Q: What does ML-r2SCAN meta-GGA give for a neutral vacancy on the Te sublattice (V_{Te}) in Na2MgGeTe4 in I-42m (μ_Te at the Te-rich limit)?
A: The formation energy is 1.2 eV.

Q: What does ML-r2SCAN meta-GGA give for a Ni2Si/O-terminated diamond(001) Schottky contact?
A: The interface energy is -1.2 J/m².